Crystal, Symmetry, System, Method, Remark, Result
W₇Al₈CuO₃₂, C2, "migration of the copper vacancy, ion charge: 2, path: the easiest", ML-r2SCAN+U on a learned potential's paths, -, activation energy for migration 2.2 eV
lead titanium oxide, Pnma, -, ML-DFT (r2SCAN), -, hole mass 0.7 m₀
AgBaGeP₄, P1, -, ML-r2SCAN+rVV10, -, CBM effective mass 0.5 m₀
Td-WTe₂ contact to monolayer Bi₂Se₃, -, -, ML-r2SCAN+rVV10 with HSE06 band edges, this method failed a lab check, ΦBn -0.5 eV
(130)-oriented Ti₂Pt₃ surface, Cmcm, -, ML-DFT (r2SCAN), -, workfunction 4.4 eV
"Cd₀.₃₁₂₅Zn₀.₆₈₇₅Se/In₀.₅₆₂₅Ga₀.₄₃₇₅As₀.₃₇₅P₀.₆₂₅ heterojunction, (110) orientation, at the in-plane lattice constant of GaAs", -, -, ML-HSE06 + SOC, this method failed a lab check, valence-band offset (first layer minus the second layer) -0.6 eV
Nb₃Sr₂RbO₁₀, P4/mbm, -, ML-DFT (r2SCAN), -, electronic contribution to the dielectric constant from r2SCAN 4.4
Hf(0001) on YF3(111) (β-YF3 structure), -, -, ML-r2SCAN+rVV10 with HSE06 band edges, -, ΦBn 3.1 eV